Values estimated by a neural network for known or invented materials (not simulated directly).

[ML-r2SCAN+rVV10 with HSE06 band edges] defect chalcopyrite zinc indium telluride, antisite tellurium on the indium sublattice (remark: further charges may be stable): transition level above valence band (+1/0) = 0.64 eV
[ML-hybrid DFT (HSE06)] Cu3NbTe4 [P-43m, cubic], aluminum-on-copper substitution (remark: further charges may be stable): transition level above valence band (+1/0) = 0.97 eV
[ML-r2SCAN with HSE06 band edges] Ba2VN3 [Cmce, orthorhombic], carbon-on-nitrogen substitution (remark: further charges may be stable): transition level above valence band (+1/0) = 0.44 eV
[ML-r2SCAN+rVV10 with HSE06 band edges] HgCd2Se2S [Cmc21], interstitial H (remark: further charges may be stable): transition level above valence band (+1/0) = 1.20 eV
[ML-hybrid DFT (HSE06)] Cu2HfTe2Se [C2/m, monoclinic], samarium-on-copper substitution (remark: further charges may be stable; 4f levels left out): transition level above valence band (+1/0) = 0.73 eV
[ML-r2SCAN+rVV10 with HSE06 band edges] RbSrVSe4 [P21/m], V vacancy (remark: further charges may be stable): transition level above valence band (+1/0) = 1.05 eV
[ML-r2SCAN with HSE06 band edges] Ga4GeO8 [C2/m, monoclinic], silicon-on-gallium substitution (remark: further charges may be stable): transition level above valence band (+1/0) = 4.24 eV
[ML-hybrid DFT (HSE06)] Sc2GeTe4 [C2/m, monoclinic], zirconium-on-scandium substitution (remark: further charges may be stable): transition level above valence band (+1/0) = 0.77 eV